Estimated by a model fitted to DFT

Crystal, Theory, Remark, Work of separation W_sep [J m-2]
Hf3Ge2(100) on GaAs(100), ML-r²SCAN+rVV10, this method failed a lab check: work of separation, 2.4
MoC(11-20) on V3B2(100), ML-r²SCAN+rVV10, -, 5.08
YPo(100) on YIr2(110), ML-r²SCAN+rVV10, -, 2.6
C2/m Nb2Se(100) on I41md NbAs(001), ML-r²SCAN+rVV10, -, 2.97
CaP(10-10) on Ge(100), ML-r²SCAN+rVV10, -, 1.62
Cmcm TlI(010) on R3m CsGeI3(11-20), ML-r²SCAN+rVV10, -, 0.14
HfB2(10-11) on ScSe(100), ML-r²SCAN+rVV10, -, 1.64
Be(0001) coating on HfSi2(101), ML-r²SCAN+rVV10, "this method has passed no lab check, and failed one on pairs that react", 2.19
ZrS2(0001) on Na2Se(111), ML-r²SCAN+rVV10, -, 0.3
MoP2(010) on TaB(010), ML-r²SCAN+rVV10, -, 3.79
Na(110) coating on TiAl-terminated Ti3AlN(001), ML-r²SCAN+rVV10, "this method has passed no lab check, and failed one on pairs that react", 1.04
Pd(111) on TiAl3(101), ML-r²SCAN+rVV10, -, 4.62
SrSn2As2(0001) on β-W(111), ML-r²SCAN+rVV10, -, 2.65
NiAl(110) on Mo-ended MoB2(0001) (rhombohedral MoB2 structure), ML-r²SCAN+rVV10, "this method has passed no lab check, and failed one on pairs that react", 4.17
La(001) coating on K-terminated KMgF3(001), ML-r²SCAN+rVV10, this method failed a lab check: a work of adhesion's change between two substrates, 0.41
C2/c LiTa3O8(010) on P63mc MgTe(10-10), ML-r²SCAN+rVV10, -, 0.78
SrPd2(100) on YNi2(100), ML-r²SCAN+rVV10, -, 2.5
Hf3Ge(100) on Ba4Sb2O(001), ML-r²SCAN+rVV10, this method failed a lab check: work of separation, 1.49
hexagonal C(0001) on HfSe2(0001), ML-r²SCAN+rVV10, this method failed a lab check: work of separation, 0.32
LiPd(10-11) on ScPt3(111), ML-r²SCAN+rVV10, -, 3.08
SrPd5(11-21) on ThCl4(101), ML-r²SCAN+rVV10, this method failed a lab check: work of separation, 0.74
P63/mmc Nb2AlC(0001) on Fd-3m LaRu2(100), ML-r²SCAN+rVV10, -, 4.19
R-3m PdCoO2(0001) on Pm-3m HfIr3(100), ML-r²SCAN+rVV10, -, 5.67
ZrSi(001) on SiTe2(0001), ML-r²SCAN+rVV10, -, 1.59